# Neural-network predictions for known or invented materials (not calculations)

When CsLa2AgSe4 (space group Cmcm) (at 300 K) is calculated with ML-r²SCAN, the isotopically pure lattice thermal conductivity is 1.38 W/(m K). When Sr2Sn2O7 (space group Fd-3m, #227) is calculated with ML-r²SCAN, the bulk modulus is 138 GPa. When Pm-3m YZn(110) on P63/mmc Ru(0001) is calculated with ML-r2SCAN+rVV10 (remark: this method failed a lab check), the work of separation is 3.81 J/m². When silicon zirconium boron oxynitride glass (Zr/(Si+Zr+B) = 0.31, B/(Si+Zr+B) = 0.06, N/(N+O) = 0.5) is calculated with ML-r2SCAN with HSE06's shift (remark: a learned potential made the glass; this method failed a lab check), the estimated Tauc gap is 3.69 eV.